Every entry in this file is a machine-learned estimate of what the listed functional would return, not a calculated or measured result. Some random noise has been added.

Using ML-predicted HSE06, we find that the binding energy (positive if they attract) (between neutral defects) for In on Al's site next to interstitial F in theta-Al2O3 (C2/m) is about 1.31 eV.
ML-predicted HSE06 pair dissociation energy (energy needed to split the neutral pair into isolated neutral defects) for the nearest-neighbour configuration of a single lithium atom replacing W and one vanadium atom in place of a host W atom in ML WS2: 0.77 eV.
The value we adopt for the ML-predicted HSE06 binding energy for neutral pair from neutral constituents (positive = bound) of a pair made of a Br atom occupying a N lattice site and a Cr atom occupying an Al lattice site (BrN–CrAl) in wurtzite aluminium nitride is about 1.8 eV.
The binding energy of the complex (energy cost of separating the pair) for neutral pair from neutral constituents obtained with ML-predicted HSE06 for a H–Ga defect pair (H_i–Ga_Be) in bromellite (beryllium oxide) is 1.2 eV.
System: a vacancy of As next to Mo on B's site in cubic BAs (F-43m); functional: ML-predicted HSE06; pair binding energy (neutral pair from neutral constituents, > 0 is attractive): 3.50 eV.
ML-predicted HSE06 | interstitial Ni next to interstitial Pt in CuAu-I ordered InGaAs2 (P-4m2, an ordered alloy) | pair binding energy (positive means attraction) for neutral pair from neutral constituents | 0.68 eV
ML-predicted HSE06 pair binding energy (energy released on pairing) for neutral defects for Ge on Al's site next to Si on As's site in zinc-blende AlAs (F-43m): about 2.2 eV.
Applied to a B–Sb defect pair (B_{N}–Sb_{O}) in sinoite (disilicon dinitride oxide), ML-predicted HSE06 gives the pairing energy (neutral pair from neutral constituents, isolated defects minus complex) as 2.55 eV.
According to ML-predicted HSE06, the binding energy of the complex (energy released on pairing) for neutral pair from neutral constituents for a Ge–O defect pair (Ge_Si–O_i) in β-trisilicon tetranitride equals 0.39 eV.
Q: What is the ML-predicted HSE06 binding energy (positive if they attract) (between neutral defects) for a rhenium substitutional on zinc paired with a zinc monovacancy in ZnTe (F-43m)? A: 2.08 eV.
If ML-predicted HSE06 is used for a Cl interstitial defect paired with La replacing Ga in gallium antimonide-I, the resulting pair binding energy (neutral pair from neutral constituents, positive = bound) is 1.69 eV.
The binding energy (positive if they attract) (between neutral defects) obtained with ML-predicted HSE06 for H on P's site next to interstitial Hf in zinc-blende InP (F-43m) is 1.6 eV.
As for H on O's site next to Ni on Hf's site in monoclinic HfO2 (P21/c), the complex binding energy (neutral pair from neutral constituents, energy cost of separating the pair) with ML-predicted HSE06 comes out at about 1.5 eV.
Checked the ML-predicted HSE06 binding energy (positive if they attract) (between neutral defects) for Pt at the In position next to F at the O position (Pt_{In}–F_{O}) in ZnGaInO₄ (P2/m, monoclinic, compositionally ordered alloy) and got about -0.4 eV.
The binding energy E_b for neutral defects (isolated defects minus complex) obtained with ML-predicted HSE06 for the beryllium-nitrogen pair (Be(Ga)–N(i)) in gallium antimonide-I is 1.1 eV.
